Estimates, from a fitted model

# ML-estimated highest Γ-point phonon frequency [cm⁻¹]
Mo6MnO13 802
Ba2Fe0.4Ni0.6TeO6 751
In0.27Ga0.73N 702
FeI2O6 862
Mg2As1.84P0.16O7 1073
WCu3S4 435
Ca2GeSe4 (Pna21) 303
Sr2Fe0.7Mg0.3TeO6 774